Estimated by a model fitted to DFT

tetragonal AgLaOS (001)/half-Heusler NdPdBi (110) interface | ML-r²SCAN+rVV10 | work of separation (WoS): 1.57 J m-2
P21/m HfS3(001) on Pna21 ZnSiN2(010) | ML-r²SCAN+rVV10 | work of separation (WoS): 0.37 J m-2
R-3m KNdTe2(0001) on Pnma SrCaSn(100) | ML-r²SCAN+rVV10 | work of separation (WoS): 0.59 J m-2
hexagonal Ho (0001)/hexagonal close-packed Lu (10-11) interface | ML-r²SCAN+rVV10 | work of separation (WoS): 2.58 J m-2
I4/mmm XeF2(101) on P41212 TeO2(101) | ML-r²SCAN+rVV10 | work of separation (WoS): 0.25 J m-2
hexagonal YB2 (10-11)/hexagonal Ho (0001) interface | ML-r²SCAN+rVV10 | work of separation (WoS): 2.67 J m-2
rhombohedral NiS (02-21)/hexagonal close-packed Os (10-10) interface | ML-r²SCAN+rVV10 | work of separation (WoS): 3.11 J m-2
Sc(0001) on MoN(0001) (δ-MoN structure) | ML-r²SCAN+rVV10 (remark: this method has passed no lab check, and failed one on pairs that react) | interfacial cleavage energy: 5.32 J m-2
Cd (0001) on a CaSnO3 (001) (orthorhombic perovskite structure) substrate | ML-r²SCAN+rVV10 (remark: this method failed a lab check: a work of adhesion's change between two substrates) | interfacial cleavage energy: 0.81 J m-2
Fd-3m LiZn(100) on P6/mmm SrPd5(10-10) | ML-r²SCAN+rVV10 | work of separation (WoS): 3.19 J m-2
P63/mmc Re(0001) on P63mc CdS(11-20) | ML-r²SCAN+rVV10 (remark: this method failed a lab check: work of separation) | work of separation (WoS): 1.96 J m-2
orthorhombic Ru5Si3 (010)/rutile-type RuO2 (100) interface | ML-r²SCAN+rVV10 | work of separation (WoS): 3.1 J m-2
I41/amd TiO2(112) on I-4 ZnAl2Se4(100) | ML-r²SCAN+rVV10 | work of separation (WoS): 0.74 J m-2
Ni (001) on a Ca-terminated CaZrO3 (010) (orthorhombic perovskite structure) substrate | ML-r²SCAN+rVV10 (remark: this method failed a lab check: a work of adhesion's change between two substrates) | interfacial cleavage energy: 1.45 J m-2
orthorhombic Ni3B (011)/hexagonal Mo2GaC (0001) interface | ML-r²SCAN+rVV10 | work of separation (WoS): 5.1 J m-2
Pnma Co2Si(001) on P63/mmc CuS(0001) | ML-r²SCAN+rVV10 | work of separation (WoS): 2.21 J m-2
tetragonal RuIn3 (101)/tetragonal AlInP2 (100) [zincblende (110)] interface | ML-r²SCAN+rVV10 | work of separation (WoS): 1.56 J m-2
CuAu (101) on a VN (110) (rock salt structure) substrate | ML-r²SCAN+rVV10 (remark: this method has passed no lab check, and failed one on pairs that react) | interfacial cleavage energy: 2.25 J m-2
orthorhombic Cu2SnTe3 (010)/orthorhombic CoGe2 (110) interface | ML-r²SCAN+rVV10 | work of separation (WoS): 1.59 J m-2
cubic LaRh2 (111)/cubic HfB12 (111) interface | ML-r²SCAN+rVV10 | work of separation (WoS): 4.62 J m-2
hexagonal Ru7B3 (10-10)/trigonal SiTe2 (10-10) interface | ML-r²SCAN+rVV10 | work of separation (WoS): 2.68 J m-2
P4/mmm MnGa(001) on P4/nmm BaHfN2(001) | ML-r²SCAN+rVV10 (remark: this method failed a lab check: work of separation) | work of separation (WoS): 1.11 J m-2
face-centered cubic Th (111)/B2 ThTe (110) interface | ML-r²SCAN+rVV10 | work of separation (WoS): 1.82 J m-2
MAX-phase Zr2InN (0001)/tetragonal Y2BiO2 (101) interface | ML-r²SCAN+rVV10 | work of separation (WoS): 2.41 J m-2
tetragonal NbP (001)/tetragonal PdHg (101) interface | ML-r²SCAN+rVV10 | work of separation (WoS): 3.29 J m-2
hexagonal Ti (0001)/HfO2 (011) [Pbca] interface | ML-r²SCAN+rVV10 (remark: this method failed a lab check: work of separation) | work of separation (WoS): 2.71 J m-2
cubic BeSe (110)/B3 AlSb (110) interface | ML-r²SCAN+rVV10 | work of separation (WoS): 0.19 J m-2
K (110) on a Ta2O5 (100) (B-type pentoxide structure) substrate | ML-r²SCAN+rVV10 (remark: this method failed a lab check: a work of adhesion's change between two substrates) | interfacial cleavage energy: 0.85 J m-2
R-3m KYS2(10-14) on Pnnm InS(010) | ML-r²SCAN+rVV10 | work of separation (WoS): 0.87 J m-2
F-43m NiMnSb(100) on Cmcm Y3Ge4(001) | ML-r²SCAN+rVV10 | work of separation (WoS): 2.59 J m-2
fcc Cu (111)/orthorhombic Na2PtO2 (010) interface | ML-r²SCAN+rVV10 (remark: this method failed a lab check: work of separation) | work of separation (WoS): 1.36 J m-2
NiAl (110) on a MgWO4 (−111) (wolframite structure) substrate | ML-r²SCAN+rVV10 (remark: this method failed a lab check: a work of adhesion's change between two substrates) | interfacial cleavage energy: 0.93 J m-2